Surrogate-model predictions

[surrogate r2SCAN+rVV10] Na(110)/Ag2BaSnS4(010) (remark: this method failed a lab check: work of separation): interface separation energy = 1.09 J/m²
[surrogate r2SCAN+rVV10] Fm-3m BaSe(100) on Pbcm TlF(100): interface separation energy = 0.32 J/m²
[surrogate r2SCAN+rVV10] Pm(0001)/LaRu2(111): interface separation energy = 2.48 J/m²
[surrogate r2SCAN+rVV10] InP(100)/RbHoO2(0001): interface separation energy = 0.42 J/m²
[surrogate r2SCAN+rVV10] P6/mmm MgB2(10-10) on Pnma NiSi(111): interface separation energy = 3.77 J/m²
[surrogate r2SCAN+rVV10] RbLaO2(0001)/cubic ZrO2(111): interface separation energy = 0.36 J/m²
[surrogate r2SCAN+rVV10] RbLuSe2(0001)/Ba2ZrO4(110): interface separation energy = 0.21 J/m²
[surrogate r2SCAN+rVV10] Pm-3m Ti3AlN(111) on P-3m1 Tm2O2S(0001) (remark: this method failed a lab check: work of separation): interface separation energy = 2.63 J/m²
[surrogate r2SCAN+rVV10] KMgF3(110)/InGaP2(112) [zincblende (110)]: interface separation energy = 0.84 J/m²
[surrogate r2SCAN+rVV10] P63/mcm Zr5Si3(10-10) on Pm-3m LaZn(100): interface separation energy = 2.9 J/m²
[surrogate r2SCAN+rVV10] P-3m1 Ge2As2Te5(0001) on Fddd RuAl2(001): interface separation energy = 1.17 J/m²
[surrogate r2SCAN+rVV10] Pm-3m ThTe(110) on F-43m GaAs(100) (remark: this method failed a lab check: work of separation): interface separation energy = 1.57 J/m²
[surrogate r2SCAN+rVV10] Na(110)/TiN(100): interface separation energy = 0.5 J/m²
[surrogate r2SCAN+rVV10] SrHg(110)/YB2(11-20): interface separation energy = 2.14 J/m²
[surrogate r2SCAN+rVV10] Pnma NiSi(001) on Cmcm La3TaO7(110) (remark: this method failed a lab check: work of separation): interface separation energy = 1.38 J/m²
[surrogate r2SCAN+rVV10] BaSe3(100)/BaF2(111): interface separation energy = 0.51 J/m²
[surrogate r2SCAN+rVV10] Sr2GeSe4(100)/Cu3NbS4(110): interface separation energy = 0.77 J/m²
[surrogate r2SCAN+rVV10] tetragonal BaTiO3(110)/Ga2Se3(010): interface separation energy = 1.11 J/m²
[surrogate r2SCAN+rVV10] BaNb4O6(001)/Rh2P(100): interface separation energy = 2.39 J/m²
[surrogate r2SCAN+rVV10] Na(110)/TaN-terminated TaN(11−21) (ε-TaN type) interface (remark: this method has passed no lab check, and failed one on pairs that react): work of interfacial separation per unit area = 1.19 J/m²
[surrogate r2SCAN+rVV10] Mo(100)/TlI(010) (remark: this method failed a lab check: work of separation): interface separation energy = 1.38 J/m²
[surrogate r2SCAN+rVV10] LaSn3(100)/TaP(001): interface separation energy = 3.68 J/m²
[surrogate r2SCAN+rVV10] tetragonal HfO2(101)/PtS2(0001): interface separation energy = 0.64 J/m²
[surrogate r2SCAN+rVV10] SeO2(100)/NaYS2(0001): interface separation energy = 0.51 J/m²